Pm-3m NbRh3(111) on Pnma Ca2Sn(100) | ML-r2SCAN+rVV10 (remark: this method failed a lab check) | work of separation (WoS): 2.12 J m⁻²
NaYS2(0001) deposited on monoclinic BiVO4(11-1) | ML-r2SCAN+rVV10 (remark: this method failed a lab check) | work of separation (WoS): 0.87 J m⁻²
Fm-3m PtIn2(111) on P4/mmm TiAlN2(001) [rock salt (100)] | ML-r2SCAN+rVV10 (remark: this method failed a lab check) | work of separation (WoS): 1.57 J m⁻²
ErMg(110) deposited on Mo5Si3(101) | ML-r2SCAN+rVV10 (remark: this method failed a lab check) | work of separation (WoS): 3.29 J m⁻²
GdSb(100) deposited on Fe2O3(0001) | ML-r2SCAN+rVV10 (remark: this method failed a lab check) | work of separation (WoS): 1.71 J m⁻²
PdCoO2(01-12) deposited on BaAgP(10-12) | ML-r2SCAN+rVV10 (remark: this method failed a lab check) | work of separation (WoS): 1.54 J m⁻²
Fd-3m PrMg2(110) on Pmn21 Cu2HgSiSe4(010) | ML-r2SCAN+rVV10 (remark: this method failed a lab check) | work of separation (WoS): 2.04 J m⁻²
NbP(001) deposited on CaZnF4(001) | ML-r2SCAN+rVV10 (remark: this method failed a lab check) | work of separation (WoS): 1.96 J m⁻²
Fd-3m TiW(110) [bcc (110)] on P63mc MgTe(10-10) | ML-r2SCAN+rVV10 (remark: this method failed a lab check) | work of separation (WoS): 1.62 J m⁻²
Fm-3m BaSe(100) on P42/mnm SnO2(110), fit 3 | ML-r2SCAN+rVV10 (remark: this method failed a lab check) | work of separation (WoS): 0.80 J m⁻²
I41md NbP(001) on Fd-3m C(100) | ML-r2SCAN+rVV10 (remark: this method failed a lab check) | work of separation (WoS): 4.89 J m⁻²
TiTc(111) deposited on V2AlC(0001) | ML-r2SCAN+rVV10 (remark: this method failed a lab check) | work of separation (WoS): 4.97 J m⁻²